# A fitted model's guesses for known or invented materials

Rb2 S5 Se1 (P-1, no. 2) by ML-r2SCAN+rVV10 → hole mass 2.30 m_e
Mo1 Se3 (P2_1/c, no. 14) by ML-DFT-r2SCAN → hole mass 2.16 m_e